Surrogate-model predictions

| formula | space group | case | theory | remark | result |
|---|---|---|---|---|---|
| m-zirconium(IV) oxide | - | complex of a N atom occupying an O lattice site and the Be interstitial | surrogate HSE06 | - | binding energy (positive if they attract) (between neutral defects) 3.09 eV |
| alpha-quartz SiO2 | P3221 | Ca on Si's site next to interstitial Li | ML-predicted HSE06 | shallow levels aren't counted | transition level above valence band (+1/0) 1.46 eV |
| 3C-carborundum | - | C-vacancy-assisted migration of C-site W, q=+2 | estimated HSE06 | - | migration barrier 5.62 eV |
| m-hafnium(IV) oxide | - | complex of a Sr atom occupying a Hf lattice site and the vanadium interstitial | ML-estimated HSE06 | - | binding energy (positive if they attract) (Sr_Hf(-2) + vanadium_i(+2) → Sr_Hf–vanadium_i(0)) 1.37 eV |
| wurtzite gallium mononitride | P6$_3$mc, No. 186 | complex of a Fe atom occupying a Ga lattice site and a Ti atom occupying a Ga lattice site | estimated HSE06 | - | binding energy (positive if they attract) (Fe_Ga(0) + Ti_Ga(+1) → Fe_Ga–Ti_Ga(+1)) 0.07 eV |
| diamond-cubic elemental silicon | - | migration of the Cd interstitial, q=+2 | ML-predicted r²SCAN | - | migration barrier 0.48 eV |